Estimated by a model fitted to DFT

{"compound": "SiC", "space_group": "P63mc", "system": "W migration by the interstitial mechanism, 4H, charge +3", "method": "surrogate r²SCAN", "migration barrier [eV]": 2.19}
{"compound": "monoclinic zirconia", "system": "Se_{O}–Si_{Zr}", "method": "ML-estimated HSE06", "association energy for neutral defects (energy released on pairing) [eV]": 1.48}
{"compound": "HZO", "space_group": "Pc", "system": "La_{Hf}–Ta_{Zr}, ordered mixed crystal", "method": "ML-HSE06", "association energy for La_{Hf}^× + Ta_{Zr}^• ⇌ (La_{Hf}–Ta_{Zr})^• (energy released on pairing) [eV]": 0.12}
{"compound": "β-gallium oxide", "system": "Si_{O}–Zr_{Ga}", "method": "estimated HSE06", "association energy for Si_{O}′′ + Zr_{Ga}^• ⇌ (Si_{O}–Zr_{Ga})′ (energy released on pairing) [eV]": 0.76}
{"compound": "wurtzite gallium nitride", "space_group": "P63mc", "system": "Ge_{Ga}–Cu_{i}", "method": "surrogate HSE06", "association energy for Fermi energy at mid-gap (energy released on pairing) [eV]": -0.41}
{"compound": "hexagonal La2O3", "space_group": "P-3m1", "system": "vacancy of La next to interstitial Be", "method": "estimated HSE06", "association energy for V_{La}′′′ + Be_{i}^× ⇌ (V_{La}–Be_{i})′′′ (energy released on pairing) [eV]": 0.66}
{"compound": "bixbyite indium oxide", "system": "Ga_{O}–V_{O}", "method": "ML-estimated HSE06", "association energy for neutral defects (energy released on pairing) [eV]": 1.89}
{"compound": "zinc-blende GaAs", "space_group": "F-43m", "system": "interstitial Co next to interstitial Fe", "method": "surrogate HSE06", "association energy for Fermi energy at the conduction band edge (energy released on pairing) [eV]": 0.21}
{"compound": "cubic indium phosphide", "space_group": "F-43m", "system": "Hf_{In}–K_{i}", "method": "ML-estimated HSE06", "association energy for Hf_{In}^• + K_{i}^• ⇌ (Hf_{In}–K_{i})^•• (energy released on pairing) [eV]": -0.28}
{"compound": "Al2O3", "space_group": "C2/m", "system": "Ge migration by the interstitial mechanism, θ-phase, charge +2", "method": "ML-HSE06", "migration barrier [eV]": 0.87}
{"compound": "diamond cubic Si", "space_group": "Fd-3m", "system": "Ag on Si's site next to Te on Si's site", "method": "ML-estimated HSE06", "association energy for Ag_{Si}′ + Te_{Si}^× ⇌ (Ag_{Si}–Te_{Si})′ (energy released on pairing) [eV]": 2.16}
{"compound": "zinc-blende SiGe", "space_group": "F-43m", "system": "Ba_{Ge}–C_{Si}, ordered mixed crystal", "method": "ML-HSE06", "remark": "shallow levels aren't counted", "(0/-) CTL above the VBM [eV]": 0.78}
{"compound": "alpha-quartz silica", "system": "C_{Si}–Li_{Si}", "method": "estimated HSE06", "remark": "shallow levels aren't counted", "(2+/+) CTL below the CBM [eV]": 7.25}
{"compound": "β-silicon nitride", "system": "S_{N}–Cr_{i}", "method": "ML-estimated HSE06", "remark": "shallow levels aren't counted", "(+/0) CTL above the VBM [eV]": 3.79}
{"compound": "2H-MoS2", "space_group": "P63/mmc", "system": "Ba on Mo's site next to F on S's site", "method": "surrogate HSE06", "remark": "shallow levels aren't counted", "(+/0) CTL above the VBM [eV]": 0.12}
{"compound": "monoclinic HfO2", "space_group": "P21/c", "system": "interstitial Li next to interstitial O", "method": "ML-HSE06", "association energy for neutral defects (energy released on pairing) [eV]": 3.19}